Surrogate-model predictions

Formula; Symmetry; System; Functional; Remark; Result
hexagonal La2O3; P-3m1; C_{i}–Si_{La} center; estimated HSE06; shallow levels aren't counted; E(3-/-) - E_VBM 4.77 eV
wurtzite GaN; P63mc; Al on Ga's site next to interstitial Cr; surrogate HSE06; -; E_bind for Fermi level in the middle of the gap (positive if bound) 0.06 eV
wurtzite BeO; P63mc; C on O's site next to interstitial H; surrogate HSE06; shallow levels aren't counted; E(3+/5+) - E_VBM 0.34 eV
AlN; -; Ni_{i}–Mo_{Al} center; estimated HSE06; -; E_bind for (Mo_{Al}–Ni_{i})^•••• from Mo_{Al}^•• + Ni_{i}^•• (positive if bound) -1.85 eV
β-Ga2O3; -; diffusion of interstitial cobalt, q=0; ML-estimated HSE06; -; migration barrier 0.05 eV
Ge; -; V_{Ge}–Bi_{Ge} center; surrogate HSE06; -; E_bind for Fermi level in the middle of the gap (positive if bound) 1.48 eV
4H-SiC; P63mc; B on C's site next to F on C's site; estimated HSE06; -; E_bind for (B_{C}–F_{C})^•• from B_{C}′ + F_{C}^••• (positive if bound) 1.59 eV
HfSiO4; I41/amd; Mn on Hf's site next to a vacancy of Si; ML-HSE06; -; E_bind for (Mn_{Hf}–V_{Si})^• from Mn_{Hf}^• + V_{Si}^× (positive if bound) 0.78 eV
monoclinic HfO2; -; Na_{i}–Hf_{i} center; surrogate HSE06; -; E_bind for Fermi level in the middle of the gap (positive if bound) -0.6 eV
alpha-Al2O3; -; F_{O}–As_{O} center; ML-predicted HSE06; -; E_bind for (As_{O}–F_{O})^•• from As_{O}^• + F_{O}^• (positive if bound) 0.02 eV
m-ZrO2; -; V_{Zr}–Li_{Zr} center; ML-estimated HSE06; -; E_bind for (Li_{Zr}–V_{Zr})′′′ from Li_{Zr}′′′ + V_{Zr}^× (positive if bound) 0.99 eV
h-BN; -; Li_{i}–C_{i} center; ML-predicted HSE06; -; E_bind for (C_{i}–Li_{i})^× from C_{i}′ + Li_{i}^• (positive if bound) 2.68 eV
HfZrO4; Pc; Sr_{Hf}–As_{O} center, ordered alloy phase; ML-predicted HSE06; shallow levels aren't counted; E_CBM - E(+/3+) 3.41 eV
bixbyite Sc2O3; -; diffusion of interstitial germanium, q=+4; ML-estimated r2SCAN; -; migration barrier 2.05 eV
ordered zinc-blende InGaAs2; -; diffusion of interstitial tungsten, q=0; ML-estimated HSE06; -; migration barrier 0.9 eV
ZnTe; -; diffusion of interstitial tungsten, q=0; ML-predicted HSE06; -; migration barrier 1.12 eV
Si; -; N_{i}–Au_{Si} center; ML-predicted HSE06; shallow levels aren't counted; donor ionization energy (0/+) 1.01 eV
alpha-quartz SiO2; P3221; V_{Si}–B_{Si} center; ML-estimated HSE06; -; E_bind for neutral pair from neutral constituents (positive if bound) 1.58 eV
hexagonal GeO2; -; S_{O}–Ga_{Ge} center; estimated HSE06; shallow levels aren't counted; E(+/3+) - E_VBM 1.31 eV
beta-Si3N4; P63/m; Zr_{Si}–Be_{Si} center; surrogate HSE06; -; E_bind for Fermi level at the conduction band minimum (positive if bound) -1.47 eV
rutile TiO2; -; chlorine–vacancy pair moving on the oxygen sublattice, q=+1; ML-predicted r2SCAN; -; migration barrier 2.5 eV
zinc-blende ZnS; -; diffusion of interstitial platinum, q=+1; estimated r2SCAN; -; migration barrier 0.47 eV
CaF2; Fm-3m; As migration by the vacancy mechanism, fluorite-type, on F's site, paired with a vacancy of F, charge -1; surrogate r2SCAN; -; migration barrier 2.04 eV
GaAs; -; Cl_{i}–Ga_{As} center; estimated HSE06; -; E_bind for neutral pair from neutral constituents (positive if bound) 1.56 eV